Predictions of a model fitted to DFT

| Crystal | Symmetry | Case | Theory | Remark | Result |
|---|---|---|---|---|---|
| NaMgP | F-43m | - | ML-r2SCAN meta-GGA | without LO-TO splitting | top zone-centre optical mode 288 cm^-1 |
| cubic Dy<sub>2</sub>O<sub>3</sub>(110) with a cubic TiN(100) overlayer | - | - | ML-r2SCAN+rVV10 with HSE06 band edges | this method failed a lab check; 4f levels left out | Schottky barrier Φ<sub>n</sub> 1.35 eV |
| SrZnSn<sub>2</sub>O<sub>6</sub> | #137 | (110) face | ML-r2SCAN meta-GGA | - | surface formation energy 1.30 J/m2 |
| W2MoGaSi5 | C2 | (110) surface | ML-r2SCAN meta-GGA | - | WF 4.44 eV |
| C18H20CuN4O6 | P-1 | (212) surface | ML-r2SCAN meta-GGA | - | surface formation energy 0.13 J/m2 |
| Cs<sub>6</sub>Rb<sub>2</sub>Mo<sub>9</sub>W<sub>3</sub>O<sub>40</sub> | #6 | - | ML-r2SCAN meta-GGA | - | average electron effective mass 11.9 m₀ |
| NiZn<sub>7</sub>Te<sub>8</sub>O<sub>32</sub> | #5 | (021) face | ML-r2SCAN meta-GGA | - | surface formation energy 0.88 J/m2 |
| Er contact to β-Ga<sub>2</sub>O<sub>3</sub>(100) | - | - | ML-r2SCAN with HSE06 band edges | this method failed a lab check; 4f levels left out | Schottky barrier Φ<sub>n</sub> 0.06 eV |